Neural-network predictions for known or invented materials (not simulated directly):

Task: estimate the ML-r2SCAN with HSE06's shift result for amorphous Al85Si9Ti6 oxide (remark: a learned potential made the glass; this method failed a lab check).
Answer: predicted Eg (Tauc) 4.34 eV

Task: estimate the ML model of a dielectric-dependent hybrid with spin–orbit coupling result for a PbTi0.25Sn0.75O3/NaSbO3 heterostructure, strained to SrTiO3 (001) (remark: this method failed a lab check).
Answer: valence band discontinuity ΔEv (positive if higher in PbSn0.75Ti0.25O3) 1.53 eV

Task: estimate the ML-r2SCAN+U result for SrCoNbO5 (strontium cobalt niobium oxide) in C2/c, #15.
Answer: shear modulus 47.9 GPa

Task: estimate the ML-r2SCAN+rVV10 result for CaLaCuTe3 (calcium lanthanum copper telluride) in Cmcm, #63.
Answer: static dielectric constant κ 16.3

Task: estimate the ML-DFT (r2SCAN) result for the (103) facet of Ta7InFe48PdRu7 in P4/mmm, #123.
Answer: workfunction 4.33 eV

Task: estimate the ML-DFT (r2SCAN) result for a neutral selenium vacancy in Mg11Sb4Se5 in R-3m, #166 (selenium chemical potential at its upper limit).
Answer: E_f 4.42 eV

Q: What does ML-r2SCAN+rVV10 and HSE06 give for ThBr3Cl in C2/m, #12?
A: The static dielectric constant κ is 8.8.

Q: What does ML-DFT (r2SCAN) give for the (001) facet of Sc8TeW3O4 in Pmmn, #59?
A: The surface energy per unit area is 0.82 J m-2.

Q: What does ML-r2SCAN+rVV10 give for amorphous Ni-H (2 at.% H, balance Ni, mass density 3.457 g cm⁻³) (remark: a learned potential made the glass)?
A: The per-atom formation energy is 0.37 eV per atom.

Q: What does ML-DFT (r2SCAN) give for Bi12TaO20 (bismuth tantalum oxide) in I23, #197?
A: The bare plasma frequency ωpl is 1.55 eV.

Q: What does ML-r2SCAN with HSE06 band edges give for C on O's site in SrBON in P21/c (remark: further charges may be stable)?
A: The (0/1-) acceptor level above the valence band is 2.37 eV.

Task: estimate the ML-r2SCAN+rVV10 result for a stack of two Zr2Te6I monolayers (remark: this method failed a lab check).
Answer: ideal work of separation 0.324 J m-2